Ca6Mg2O (Fm-3m) was studied in ML-r²SCAN+rVV10, where its modulus of rigidity equals 14 GPa.